Estimates for ideal, clean interfaces

When AgScSe<sub>2</sub>(10-10) (P-3m1) covered by Cu<sub>2</sub>SiSe<sub>3</sub>(010) (Cc) is calculated with ML-estimated r2SCAN+rVV10, the work of separation (WoS) is 0.45 J/m². When PrPt<sub>2</sub>(111) (Fd-3m) covered by YSi<sub>2</sub>(10-10) (P6/mmm) is calculated with ML-estimated r2SCAN+rVV10, the work of separation (WoS) is 3.1 J/m². We ran ML-estimated r2SCAN+rVV10 on I41/a BaAu2O4(100) on P63/mmc MoTe2(0001) and found that its work of separation (WoS) is 0.62 J/m². We ran ML-estimated r2SCAN+rVV10 on PrOBr(001) (P4/nmm) covered by TbAs(100) (Fm-3m) (remark: this method failed a lab check: work of separation) and found that its work of separation (WoS) is 0.57 J/m². We ran ML-estimated r2SCAN+rVV10 on P63/mmc Tb(0001) on Pnma YF3(010) (remark: this method failed a lab check: work of separation) and found that its work of separation (WoS) is 0.9 J/m². We ran ML-estimated r2SCAN+rVV10 on CaIn<sub>2</sub>P<sub>2</sub>(0001) (P6<sub>3</sub>/mmc) covered by Pd<sub>3</sub>P<sub>2</sub>S<sub>8</sub>(0001) (P-3m1) and found that its work of separation (WoS) is 0.56 J/m². We ran ML-estimated r2SCAN+rVV10 on P4132 Nb3Al2C(100) on Pm-3n Mo3Si(110) and found that its work of separation (WoS) is 4.59 J/m². When BaNbO<sub>3</sub>(100) (Pm-3m) covered by Zr<sub>3</sub>Te(100) (I-4) is calculated with ML-estimated r2SCAN+rVV10, the work of separation (WoS) is 2.54 J/m². We ran ML-estimated r2SCAN+rVV10 on Im-3m Cr(110) on Fm-3m Cs2PtCl6(110) (remark: this method failed a lab check: work of separation) and found that its work of separation (WoS) is 1.91 J/m². We ran ML-estimated r2SCAN+rVV10 on ScAl<sub>3</sub>N<sub>4</sub>(010) (Cm) [wurtzite (11-20)] covered by MoSe<sub>2</sub>(0001) (P6<sub>3</sub>/mmc) and found that its work of separation (WoS) is 0.43 J/m². When NiSb(10-11) (P6<sub>3</sub>/mmc) covered by TbHg(110) (Pm-3m) is calculated with ML-estimated r2SCAN+rVV10, the work of separation (WoS) is 2.61 J/m². When Au<sub>2</sub>O<sub>3</sub>(110) (Fdd2) covered by PtGe<sub>2</sub>(110) (Pnnm) is calculated with ML-estimated r2SCAN+rVV10 (remark: this method failed a lab check: work of separation), the work of separation (WoS) is 3.85 J/m². When P63/mcm Y5Ge3(10-10) on Pm-3m TiRe(110) is calculated with ML-estimated r2SCAN+rVV10, the work of separation (WoS) is 3.73 J/m². We ran ML-estimated r2SCAN+rVV10 on P21/m HfTe3(001) on P-4m2 AlGaAs2(100) [zincblende (110)] (remark: this method failed a lab check: work of separation) and found that its work of separation (WoS) is 0.45 J/m². When CaTiO<sub>3</sub>(001) (Pnma) covered by TbMg(100) (Pm-3m) is calculated with ML-estimated r2SCAN+rVV10 (remark: this method failed a lab check: work of separation), the work of separation (WoS) is 2.16 J/m². When HoNiSb(110) (F-43m) covered by TiC(100) (Fm-3m) is calculated with ML-estimated r2SCAN+rVV10 (remark: this method failed a lab check: work of separation), the work of separation (WoS) is 1.93 J/m². We ran ML-estimated r2SCAN+rVV10 on P42/mnm TaO2(100) on P63/mmc Cd(10-10) and found that its work of separation (WoS) is 0.52 J/m². When InSb(110) (F-43m) covered by TiAl<sub>3</sub>(001) (I4/mmm) is calculated with ML-estimated r2SCAN+rVV10 (remark: this method failed a lab check: work of separation), the work of separation (WoS) is 1.76 J/m². We ran ML-estimated r2SCAN+rVV10 on Y<sub>2</sub>C<sub>3</sub>(110) (I-43d) covered by YP(100) (Fm-3m) and found that its work of separation (WoS) is 1.58 J/m². We ran ML-estimated r2SCAN+rVV10 on BaSiN<sub>2</sub>(010) (Cmce) covered by BaO<sub>2</sub>(001) (I4/mmm) and found that its work of separation (WoS) is 0.57 J/m². We ran ML-estimated r2SCAN+rVV10 on a film of rhombohedral BaTiF₆(10-10) on tetragonal Cu₂ZnGeS₄(001) and found that its work of separation (WoS) is 0.23 J/m². When Mo(110) (Im-3m) covered by Ni<sub>2</sub>Si(100) (Pnma) is calculated with ML-estimated r2SCAN+rVV10, the work of separation (WoS) is 4.58 J/m². We ran ML-estimated r2SCAN+rVV10 on I4/mmm ZrH2(101) on Fddd TiGe2(010) and found that its work of separation (WoS) is 1.92 J/m². When the CuPd(110)/MgF<sub>2</sub>(110) interface is calculated with ML-estimated r2SCAN+rVV10 (remark: this method failed a lab check: a work of adhesion's change between two substrates), the interfacial cleavage energy is 0.61 J/m².